Neural-network predictions for known or invented materials.

ML-r²SCAN+rVV10 shifted to the HSE06 gap gives SrYFrTe2Se in P-1 a linear absorption coefficient (direct transitions, 589 nm) of 0.0 per μm.
ML-r²SCAN+rVV10 shifted to the HSE06 gap gives GeS2 in Cmc21 a linear absorption coefficient (direct transitions, 589 nm) of 0.0 per μm.
ML-r²SCAN shifted to the HSE06 gap gives tetragonal FO2 in I4/mmm, no. 139 a linear absorption coefficient (direct transitions, 589 nm) of 0.1 per μm.
ML-r²SCAN+rVV10 shifted to the HSE06 gap gives Cs3Ce3PaS8 in R-3m a linear absorption coefficient (direct transitions, 589 nm) of 0.7 per μm.
ML-r²SCAN+rVV10 shifted to the HSE06 gap predicts that rhombohedral C8H18O12Np in R32, no. 155 has a linear absorption coefficient (direct transitions, 589 nm) of 0.0 per μm.
ML-r²SCAN+U shifted to the HSE06 gap gives Mn5InTeO12 in Cm a linear absorption coefficient (direct transitions, 589 nm) of 0.1 per μm.
ML-r²SCAN shifted to the HSE06 gap predicts that tetragonal CsNaLiTiO4 in I-4, no. 82 has a linear absorption coefficient (direct transitions, 589 nm) of 0.0 per μm.
ML-r²SCAN+rVV10 shifted to the HSE06 gap gives monoclinic C4H10N2 in P2_1/c, no. 14 a linear absorption coefficient (direct transitions, 589 nm) of 0.0 per μm.
ML-r²SCAN+rVV10 shifted to the HSE06 gap predicts that Rb2PdWO4 in Fddd has a linear absorption coefficient (direct transitions, 589 nm) of 0.0 per μm.
ML-r²SCAN+rVV10 shifted to the HSE06 gap gives triclinic Pa5H30C29ClO9 in P1, no. 1 a linear absorption coefficient (direct transitions, 589 nm) of 0.0 per μm.
ML-r²SCAN shifted to the HSE06 gap gives NaLuZnWO6 in P21 a linear absorption coefficient (direct transitions, 589 nm) of 0.0 per μm.
ML-r²SCAN shifted to the HSE06 gap predicts that hexagonal HGa5O8 in P6_3mc, no. 186 has a linear absorption coefficient (direct transitions, 589 nm) of 0.0 per μm.
ML-r²SCAN+U shifted to the HSE06 gap gives ScMoIrO6 in P42nm a linear absorption coefficient (direct transitions, 589 nm) of 24.5 per μm.
ML-r²SCAN+rVV10 shifted to the HSE06 gap gives monoclinic Cs3Y2NpSe6 in C2/m, no. 12 a linear absorption coefficient (direct transitions, 589 nm) of 1.5 per μm.
ML-r²SCAN+rVV10 shifted to the HSE06 gap gives tetragonal Rb4Ba3CdAs6 in P-4, no. 81 a linear absorption coefficient (direct transitions, 589 nm) of 13.7 per μm.
ML-r²SCAN shifted to the HSE06 gap predicts that monoclinic Sb3NbV4O20 in Pm, no. 6 has a linear absorption coefficient (direct transitions, 589 nm) of 0.0 per μm.
ML-r²SCAN shifted to the HSE06 gap predicts that HgAl4As4S in P212121 has a linear absorption coefficient (direct transitions, 589 nm) of 0.2 per μm.
ML-r²SCAN shifted to the HSE06 gap gives monoclinic Ba2SiSbF13 in P2_1/c, no. 14 a linear absorption coefficient (direct transitions, 589 nm) of 0.0 per μm.
ML-r²SCAN+rVV10 shifted to the HSE06 gap predicts that monoclinic KBaSr2CaSb3 in Pm, no. 6 has a linear absorption coefficient (direct transitions, 589 nm) of 5.4 per μm.
ML-r²SCAN shifted to the HSE06 gap gives cubic CsCoF3 in Pm-3m, no. 221 a linear absorption coefficient (direct transitions, 589 nm) of 0.0 per μm.
ML-r²SCAN shifted to the HSE06 gap + SOC gives BeMoSe3 in Pnma a linear absorption coefficient (direct transitions, 589 nm) of 13.7 per μm.
ML-r²SCAN shifted to the HSE06 gap gives orthorhombic SnThO3 in Cmcm, no. 63 a linear absorption coefficient (direct transitions, 589 nm) of 0.1 per μm.
ML-r²SCAN+rVV10 shifted to the HSE06 gap predicts that orthorhombic K2CrSe2 in Ibam, no. 72 has a linear absorption coefficient (direct transitions, 589 nm) of 0.1 per μm.
ML-r²SCAN shifted to the HSE06 gap gives Na2PdC2 in P-3m1 a linear absorption coefficient (direct transitions, 589 nm) of 11.4 per μm.
ML-r²SCAN+rVV10 shifted to the HSE06 gap predicts that triclinic C14H14MnN10 in P-1, no. 2 has a linear absorption coefficient (direct transitions, 589 nm) of 0.0 per μm.
ML-r²SCAN+rVV10 shifted to the HSE06 gap predicts that monoclinic AlSeS3 in P2_1/c, no. 14 has a linear absorption coefficient (direct transitions, 589 nm) of 3.7 per μm.
ML-r²SCAN+U shifted to the HSE06 gap gives Ni5Ge4O13 in Pbcn a linear absorption coefficient (direct transitions, 589 nm) of 0.0 per μm.
ML-r²SCAN+rVV10 shifted to the HSE06 gap gives monoclinic Ag2CeTe3 in C2/m, no. 12 a linear absorption coefficient (direct transitions, 589 nm) of 36.6 per μm.
ML-r²SCAN shifted to the HSE06 gap predicts that tetragonal SmBi2O4I in P4/mmm, no. 123 has a linear absorption coefficient (direct transitions, 589 nm) of 0.1 per μm.
ML-r²SCAN+rVV10 shifted to the HSE06 gap predicts that trigonal Ca2Al2Se5 in P-3m1, no. 164 has a linear absorption coefficient (direct transitions, 589 nm) of 0.1 per μm.
ML-r²SCAN+U shifted to the HSE06 gap predicts that monoclinic Na3MnFeO6 in C2, no. 5 has a linear absorption coefficient (direct transitions, 589 nm) of 0.0 per μm.
ML-r²SCAN shifted to the HSE06 gap predicts that tetragonal NaSr2Ta3O10 in P4/mmm, no. 123 has a linear absorption coefficient (direct transitions, 589 nm) of 0.0 per μm.